YSr2Si4 (Immm) by ML-r²SCAN → reflectance at 550 nm 32.2 %
junction between In0.3125Al0.375Ga0.3125As and In0.5Al0.0625Ga0.4375As (substrate: AlAs0.5625P0.4375(001)) by ML-HSE06 + SOC → estimated band gap E_g of the first layer 1.46 eV
GaZn5Ag7 (Cmmm) by ML-r²SCAN → hyperbolic bandwidth 0.000 eV
Ru2NiBa2OS6 (P-421m) by ML-r²SCAN → valence-band density-of-states effective mass 4.5 m0